Surrogate-model predictions

According to ML-estimated r²SCAN+rVV10, cobalt disilicide (110) grown on Na$_{2}$PtO$_{2}$(011) (remark: this method failed a lab check: work of separation) has a work of separation W$_{sep}$ of 0.8 J m-2.

According to ML-estimated r²SCAN+rVV10, tetrapalladium sulfide (100) grown on trinickel silicide (110) has a work of separation W$_{sep}$ of 4.1 J m-2.